hexagonal LiCl (P6_3/mmc) by ML-r²SCAN => formation energy -2.08 eV/atom
Cs5Mo4AsO16 (P-1) by ML-r²SCAN => formation energy -2.16 eV/atom
trigonal Y2Ca5P2 (P-3m1) by ML-r²SCAN => formation energy -0.75 eV/atom
cubic CaLa2Sb2As2Ir3 (Pm-3m) by ML-r²SCAN => formation energy -0.87 eV/atom